| Crystal | Symmetry | Method | Remark | Result |
|---|---|---|---|---|
| Ba2SnF8 | No. 12 | ML-r2SCAN | - | electronic dielectric constant 2.20 |
| ScSi/β-Ga2O3(-201) Schottky junction | - | ML-r²SCAN with HSE06 band edges | this method failed a lab check | n-type Schottky barrier -0.26 eV |
| (0 2 1) Rb3AgHf2S6 surface | No. 12 | ML-r2SCAN | - | surface energy γ 0.40 J m-2 |
| Gd3Zn3Sn3O13 | No. 15 | ML-DD-r²SCANH with spin-orbit coupling | - | estimated electronic band gap 1.80 eV |